rubidium magnesium indium fluoride (RbMgInF6) (Imma) was studied in ML-r2SCAN, where its hole mass equals 6.9 m_0. Within ML-r2SCAN, barium palladium tantalum oxide (Ba4PdTaO8) (Cmmm) is found to have a hole mass of 1.16 m_0. KGeF3 (Cm) was studied in ML-r2SCAN+rVV10, where its hole mass equals 2.10 m_0. Within ML-r2SCAN+rVV10, cesium yttrium bismuth selenide (Cs3Y2BiSe6) (C2/m) is found to have a hole mass of 1.38 m_0. potassium silver tantalum selenide (KAg2TaSe4) (Ama2) was studied in ML-r2SCAN+rVV10, where its hole mass equals 1.01 m_0. Within ML-r2SCAN, Sr4SiO7 (Aem2) is found to have a hole mass of 4.0 m_0. lithium calcium chromium oxide (LiCa2CrO8) (C2/m) was studied in ML-r2SCAN+U, where its hole mass equals 4.0 m_0. Within ML-r2SCAN+rVV10, Mn3(AsO4)2·8H2O (C2/m) is found to have a hole mass of 17.4 m_0. FeBi2AsO6 (P-1) was studied in ML-r2SCAN+U, where its hole mass equals 3.08 m_0. Within ML-r2SCAN+rVV10, Te22H14N8O14 (Pbca) is found to have a hole mass of 1.55 m_0. Within ML-HSE06 with spin-orbit coupling where it matters, averaged at 300 K, over all directions, Ag2MgAl3PS5 (P42/m) (carriers: both) is found to have a HSE06 mean hole effective mass mh* of 1.37 m_0. Within ML-r2SCAN, GaAlBN3 (Cc) is found to have a hole mass of 1.31 m_0.